Crystal	Functional	Remark	Work of separation per unit area [J/m²]
I4/mmm SrGa4(103) on C2/m NbTe2(20-1)	ML-r²SCAN+rVV10	this method failed a lab check	0.83
NbP(001) [I4$_1$md] on top of BeO(11-20) [P6$_3$mc]	ML-r²SCAN+rVV10	this method failed a lab check	1.38
Fm-3m YSe(100) on P4mm BaTiO3(100)	ML-r²SCAN+rVV10	this method failed a lab check	1.76
TiN(100) [Fm-3m] on top of MgMoN$_2$(10-12) [P6$_3$/mmc]	ML-r²SCAN+rVV10	this method failed a lab check	2.08